Machine-learning estimates, not calculations

monoclinic ZrO2, Ba on Zr's site next to Si on Zr's site by estimated HSE06 (remark: shallow levels aren't counted) → 0/-2 charge-state transition energy above the VBM 1.89 eV
HfZrO4 in Pc, P at a Zr site paired with Si at a Hf site, an ordered alloy by ML-estimated HSE06 → neutral binding energy 0.71 eV
silicon, Si monovacancy in the first coordination shell of the Ni_i defect by ML-HSE06 → complex binding energy with E_F at mid-gap 1.34 eV
4H-SiC, Sr_Si-Si_i complex by ML-HSE06 → neutral binding energy 4.57 eV
beta-Ga2O3 in C2/m, nearest-neighbor pair of titanium in place of one gallium atom and arsenic on the oxygen site by ML-predicted HSE06 (remark: shallow levels aren't counted) → +4/+2 thermodynamic level (from VBM) 1.36 eV
α-Al2O3 in R-3c, N occupying one O site adjacent to one W atom in place of a host Al atom by ML-HSE06 → pair binding energy (N_O(+1) + W_Al(+3) → N_O–W_Al(+4)) -0.67 eV
ZB InP, Na on In's site next to Nb on In's site by ML-predicted HSE06 (remark: shallow levels aren't counted) → transition level above valence band (0/-1) 1.3 eV
α-quartz SiO2, Na atom at an interstitial site next to an extra, interstitial Na atom by ML-HSE06 → binding energy (attraction positive) for Na_i(-1) + Na_i(+1) → Na_i–Na_i(0) 2.23 eV
wurtzite AlN in P63mc, nearest-neighbour configuration of Fe at a site normally held by Al and Ti on the Al sublattice by ML-predicted HSE06 (remark: shallow levels aren't counted) → 0/-1 thermodynamic level (from VBM) 4.06 eV
InGaZnO4 in P2/m, Ca atom occupying a Ga site next to a Li_In substitution, an ordered alloy by estimated HSE06 (remark: shallow levels aren't counted) → ε(-2/-3) measured down from the conduction band edge 1.24 eV
polar orthorhombic HfO2 in Pca21, Se on O's site next to Y on Hf's site by ML-predicted HSE06 (remark: shallow levels aren't counted) → depth of the +5/+3 level below the CBM 5.26 eV
zincite (ZnO), In on the Zn sublattice and the Ti-on-Zn substitution on neighbouring sites by ML-HSE06 (remark: shallow levels aren't counted) → transition level above valence band (+3/+2) 1.86 eV
hexagonal La2O3, complex of a single Te atom replacing O and one W atom in place of a host La atom at nearest-neighbour separation by ML-estimated HSE06 (remark: shallow levels aren't counted) → thermodynamic charge transition level (-1/-2) from the valence band 4.58 eV
zinc-blende SiGe in F-43m, single S atom replacing Ge immediately neighbouring interstitial H, an ordered alloy by ML-predicted HSE06 (remark: shallow levels aren't counted) → +1/0 level, VBM-referenced 1.04 eV
zinc-blende GaAs, Ca_Ga-Si_As pair by estimated HSE06 → fixed-charge binding energy (q = -2) -0.67 eV
rutile SnO2, nearest-neighbour pair of the Sc-on-Sn substitution and an interstitial H atom by ML-HSE06 → energy released by the reaction Sc_Sn(0) + H_i(+1) → Sc_Sn–H_i(+1) 0.48 eV
wurtzite GaN, Sn_Ga-Be_i pair by ML-predicted HSE06 (remark: shallow levels aren't counted) → thermodynamic charge transition level (+3/+1) from the valence band 2.64 eV
rutile TiO2 in P42/mnm, Nb_Ti-S_O complex by ML-HSE06 (remark: shallow levels aren't counted) → ε(+7/+5) above the valence band maximum 1.1 eV
2H-MoS2, Y-on-Mo substitution immediately neighbouring one Br atom in place of a host S atom by estimated HSE06 → charge-conserving binding energy for Br_S(+1) + Y_Mo(-2) → Br_S–Y_Mo(-1) 1.07 eV
ZnTe in F-43m, interstitially diffusing Al carrying total charge +1, zinc-blende by ML-HSE06 → migration energy 0.98 eV
zinc-blende AlAs in F-43m, complex of C substituting for As and an extra F atom between lattice sites at nearest-neighbour separation by surrogate HSE06 → charge-conserving binding energy for C_As(-1) + F_i(+1) → C_As–F_i(0) 0.92 eV
2H-WSe2, substitutional Re on the W sublattice beside C on the Se site by ML-estimated HSE06 → energy released by the reaction C_Se(-1) + Re_W(0) → C_Se–Re_W(-1) 0.86 eV
diamond-cubic Ge, first-neighbour pair formed by a single Be atom replacing Ge and the V_Ge defect by estimated HSE06 (remark: shallow levels aren't counted) → transition level above valence band (0/-1) 0.08 eV
MgO in Fm-3m, F_i-Fe_i complex by ML-HSE06 → Fermi-level-dependent binding energy at the conduction band's bottom 0.36 eV
zircon, ZrSiO4, 1NN complex of a single Ba atom replacing Zr with Cu occupying one Zr site by ML-estimated HSE06 (remark: shallow levels aren't counted) → energy of the -4/-5 transition above the valence band top 4.25 eV
HfSiO4 in I41/amd, aluminum in place of one silicon atom next to lanthanum at a silicon site by surrogate HSE06 (remark: shallow levels aren't counted) → energy of the +1/0 transition above the valence band top 0.76 eV
cubic Y2O3 in Ia-3, N_i interstitial beside a phosphorus atom occupying an oxygen site by ML-estimated HSE06 → binding energy (attraction positive) for P_O(+1) + N_i(0) → P_O–N_i(+1) 2.65 eV
fluorite CeO2, Ba atom occupying a Ce site paired with a Te atom occupying an O site by ML-estimated HSE06 (remark: shallow levels aren't counted) → 0/-2 transition level relative to the CBM (downward) 1.64 eV
β-N4Si3, Be-for-Si substitution complexed with interstitial vanadium by estimated HSE06 (remark: shallow levels aren't counted) → E(0/+1) - E_VBM 0.83 eV